Rough figures, taken from calculations and perturbed at random

| compound | space group | system | functional | remark | result |
|---|---|---|---|---|---|
| theta-Al2O3 | - | Ga dopant on an Al site complexed with a H interstitial defect (Ga_Al–H_i) | approximate HSE06 | - | binding energy of the complex (positive = bound) for Ga_Al[0] + H_i[-] → (Ga_Al-H_i)[-] 0.07 eV |
| monoclinic HfO2 | P21/c | Al on Hf's site next to S on O's site | approximate HSE06 | Al_Hf–S_O(+7) has rearranged away from the named sites; the host may rearrange around Al_Hf–S_O(+7); Al_Hf–S_O(+7) may not be converged; the host may rearrange around Al_Hf–S_O(+5); Al_Hf–S_O(+5) may not be converged; a level of Al_Hf–S_O may be missing | transition level ε(7+/5+) measured from the VBM 1.29 eV |